A missing In atom (V_In) in LaInO3 (lanthanum indium oxide) (Pnma) was studied in ML-r2SCAN with HSE06 band edges (remark: further charges may be stable), where its transition level above valence band (+1/0) equals 1.13 eV.

Within ML-r2SCAN with HSE06 band edges, a missing Ca atom (V_Ca) in Ca4SnSe2S3 (Pm) (remark: further charges may be stable) is found to have a transition level above valence band (+1/0) of 0.01 eV.

Within ML-HSE, Cd on the Cs site (Cd_Cs) in CsErCdTe3 (cesium erbium cadmium telluride) (Cmcm) (remark: further charges may be stable; 4f levels left out) is found to have a transition level above valence band (+1/0) of 0.80 eV.

A Ti atom occupying an Al lattice site (Ti_Al) in AlN (aluminum nitride) (P6_3mc) was studied in ML-HSE (remark: further charges may be stable), where its transition level above valence band (+1/0) equals 3.69 eV.

A missing Se atom (V_Se) in Ag2FeGaSe4 (silver iron gallium selenide) (P-3m1) was studied in ML-HSE (remark: further charges may be stable), where its transition level above valence band (+1/0) equals 0.53 eV.

Within ML-DD-RSH-CAM, Y on the Ca site (Y_Ca) in ordered Sr0.5Ca1.5LaY3O8 (P2_1/c) (remark: further charges may be stable) is found to have a transition level above valence band (+1/0) of 6.18 eV.

Within ML-HSE, a Ti atom occupying an Al lattice site (Ti_Al) in MgAl2O4 (magnesium aluminum oxide) (P2_1/c) (remark: further charges may be stable) is found to have a transition level above valence band (+1/0) of 4.50 eV.

A Te atom occupying a Hf lattice site (Te_Hf) in ordered Hf0.5Zr0.5RhBi (Pm) was studied in ML-DD-RSH-CAM (remark: further charges may be stable), where its transition level above valence band (+1/0) equals 0.81 eV.

A Sc atom occupying a Cd lattice site (Sc_Cd) in CdSiAsP (I2_12_12_1) was studied in ML-r2SCAN with HSE06 band edges (remark: further charges may be stable), where its transition level above valence band (+1/0) equals 1.57 eV.

Within ML-r2SCAN with HSE06 band edges, an Al atom occupying a Mn lattice site (Al_Mn) in Mn5ZnO6 (manganese zinc oxide) (C2/m) (remark: further charges may be stable) is found to have a transition level above valence band (+1/0) of 2.71 eV.

Te on the Be site (Te_Be) in CdBeTe2 (cadmium beryllium telluride) (I-42d) was studied in ML-r2SCAN+rVV10 with HSE06 band edges (remark: further charges may be stable), where its transition level above valence band (+1/0) equals 0.62 eV.

Within ML-HSE, a missing O atom (V_O) in Na2Ba(O2)(SO4) (Cmc2_1) (remark: further charges may be stable) is found to have a transition level above valence band (+1/0) of 1.00 eV.

Within ML-HSE, interstitial S in CuAlS2 (I-42d) (remark: further charges may be stable) is found to have a transition level above valence band (+1/0) of 0.20 eV.

F on O's site in Ba3Nb2O2(PO4)4 (P-1) was studied in ML-HSE (remark: further charges may be stable), where its transition level above valence band (+1/0) equals 3.57 eV.

Within ML-HSE, a Si interstitial (Si_i) in Tl2SiTe3 (P-1) (remark: further charges may be stable) is found to have a transition level above valence band (+1/0) of 0.70 eV.

Within ML-r2SCAN+rVV10 with HSE06 band edges, a C atom occupying a Br lattice site (C_Br) in CsNb4Br11 (cesium niobium bromide) (Pmma) (remark: further charges may be stable) is found to have a transition level above valence band (+1/0) of 0.19 eV.

Within ML-HSE, a Gd atom occupying a Ba lattice site (Gd_Ba) in BaWO4-II (remark: further charges may be stable; 4f levels left out) is found to have a transition level above valence band (+1/0) of 4.28 eV.

An Al interstitial (Al_i) in ordered In0.125Al0.875As (F-43m) was studied in ML-r2SCAN with HSE06 band edges (remark: further charges may be stable), where its transition level above valence band (+1/0) equals 2.04 eV.

Within ML-r2SCAN with HSE06 band edges, a Nb atom occupying a Hf lattice site (Nb_Hf) in HfO2 (hafnium oxide) (Pnma) (remark: further charges may be stable) is found to have a transition level above valence band (+1/0) of 3.57 eV.

Within ML-HSE, a N atom occupying a P lattice site (N_P) in ScNiP (scandium nickel phosphide) (F-43m) (remark: further charges may be stable) is found to have a transition level above valence band (+1/0) of 0.01 eV.

Pb on Ge's site in Cu2CdGeTe2Se2 (Fmm2) was studied in ML-HSE (remark: further charges may be stable), where its transition level above valence band (+1/0) equals 0.01 eV.

Interstitial Ti in MgTiN2 (P2/c) was studied in ML-DD-RSH-CAM (remark: further charges may be stable), where its transition level above valence band (+1/0) equals 1.47 eV.

Se on the Te site (Se_Te) in TlLaTeSe (F-43m) was studied in ML-r2SCAN with HSE06 band edges (remark: further charges may be stable), where its transition level above valence band (+1/0) equals 0.01 eV.

Sb vacancy in Li7CaSb2As (R-3m) was studied in ML-r2SCAN with HSE06 band edges (remark: further charges may be stable), where its transition level above valence band (+1/0) equals 1.25 eV.

Rh on Ga's site in GaAlN2 (Pmc21) was studied in ML-HSE (remark: further charges may be stable), where its transition level above valence band (+1/0) equals 1.38 eV.

Within ML-r2SCAN with HSE06 band edges, a N atom occupying an O lattice site (N_O) in SrY2O4 (strontium yttrium oxide) (Fd-3m) (remark: further charges may be stable) is found to have a transition level above valence band (+1/0) of 1.42 eV.

An As atom occupying a Se lattice site (As_Se) in BaSe2 (barium selenide) (C2/c) was studied in ML-HSE (remark: further charges may be stable), where its transition level above valence band (+1/0) equals 0.27 eV.

Within ML-r2SCAN with HSE06 band edges, a Br atom occupying an O lattice site (Br_O) in Na5Pr4Si4O16F (I-4) (remark: further charges may be stable; 4f levels left out) is found to have a transition level above valence band (+1/0) of 5.22 eV.

A Te atom occupying an O lattice site (Te_O) in TiSnO4 (titanium tin oxide) (I4_1md) was studied in ML-HSE (remark: further charges may be stable), where its transition level above valence band (+1/0) equals 2.25 eV.

Within ML-DD-RSH-CAM, a Cl atom occupying an O lattice site (Cl_O) in Sb2OS2 (P-1) (remark: further charges may be stable) is found to have a transition level above valence band (+1/0) of 2.15 eV.

A Cl atom occupying an O lattice site (Cl_O) in La3Mo4O16F (P-1) was studied in ML-r2SCAN with HSE06 band edges (remark: further charges may be stable), where its transition level above valence band (+1/0) equals 3.73 eV.

A Pd interstitial (Pd_i) in PdS2 (palladium sulfide) (Pbca) was studied in ML-HSE (remark: further charges may be stable), where its transition level above valence band (+1/0) equals 0.35 eV.